Rough figures, taken from calculations and perturbed at random

w-AlN, Sc on Al's site next to Y on Al's site | approximate HSE06 | location of ε(+1/0) above the valence band edge -0.07 eV
HfZrO4 (Pc), complex of C substituting for O and Mg at a Hf site, an ordered alloy | approximate HSE06 | E(+2/-1) − E_VBM 3.57 eV